Approximate values: calculated results with some random noise added.

For Te substituting for As at the In0.5Al0.5As/In0.5Ga0.5As(001) heterointerface (1.44×10¹⁴ cm⁻²), we find the approximate HSE06 energy relative to the main interface site (in place of As, in the interior of In0.5Ga0.5As) to be about 0.00 eV.
In approximate r2SCAN, the energy relative to the main interface site (as an interstitial, in the interface) associated with the F interstitial at the interface between Ge and the Si(111) substrate (1.95×10¹⁴ cm⁻²) (remark: another sort of site lies lower) is about -0.02 eV.
For reference, the approximate r2SCAN energy relative to the main interface site (in place of Ga, in the interior of In0.5Ga0.5As) for an interfacial Mg impurity occupying the Al, Ga or In site in the In0.5Al0.5As-on-In0.5Ga0.5As(001) heterostructure (1.44×10¹⁴ cm⁻²) is about 0.0 eV.
We consider selenium substituted for germanium or silicon at the interface of Si0.5Ge0.5 grown on Si(110) (1.19×10¹⁴ cm⁻²) (remark: the alloy is an ordered stand-in), for which the approximate r2SCAN energy relative to the main interface site (in place of Si, in the fifth atomic layer of Si) is 0.0 eV.
Note that the approximate r2SCAN energy relative to the main interface site (in place of Ga, in the eighth atomic layer of In0.5Ga0.5P) for an interfacial Cd impurity occupying the Al, Ga or In site in the In0.5Al0.5P-on-In0.5Ga0.5P(001) heterostructure (1.55×10¹⁴ cm⁻²) is 0.0 eV.
Here the energy relative to the main interface site (in place of N, in the interior of In0.25Ga0.75N) for C substituting for N at the In0.25Ga0.75N/GaN(0001) heterointerface (2.85×10¹⁴ cm⁻²) is given by approximate r2SCAN as about 0.00 eV.
The approximate r2SCAN number for the energy relative to the main interface site (as an interstitial, in the interior of Ge) of Cl in an interfacial interstitial site of the GaAs/Ge(001) heterostructure (1.55×10¹⁴ cm⁻²) (remark: another sort of site lies lower) is about 0.19 eV.
Approximate r2SCAN | Cl as an interstitial at the interface of Ge on Si(110) (1.59×10¹⁴ per cm²) (remark: another sort of site lies lower) | energy relative to the main interface site (in place of Ge, in the interior of Ge) | -0.17 eV
In this work, the energy relative to the main interface site (as an interstitial, in the interior of Al0.25Ga0.75N) for the fluorine interstitial at the interface between Al0.25Ga0.75N and the GaN(0001) substrate (2.85×10¹⁴ cm⁻²) at the approximate r2SCAN level is 0.05 eV.
Turning to B substituting for Ge or Si at the Ge/Si(001) heterointerface (1.69×10¹⁴ cm⁻²), the approximate r2SCAN energy relative to the main interface site (in place of Ge, in the first atomic layer of Ge) amounts to about -0.09 eV.
Using approximate r2SCAN, we find that the energy relative to the main interface site (in place of Ga, in the interior of GaAs) for the Zn-on-Ga or Zn-on-In substitutional defect at the interface of In0.25Ga0.75As on (001) GaAs (1.56×10¹⁴ cm⁻²) is about 0.1 eV.
Evaluating the energy relative to the main interface site (in place of Ga, in the first atomic layer of GaN) for Cd in place of Al or Ga at the interface of Al0.25Ga0.75N on GaN(0001) (2.85×10¹⁴ per cm²) with approximate r2SCAN gives about -0.02 eV.
